Estimated by a model fitted to DFT

crystal; theory; remark; work of separation [J/m²]
Ir(001)/Ta-terminated Ta2B(001) interface; ML-r2SCAN+rVV10; this method has passed no lab check, and failed one on pairs that react; 6.6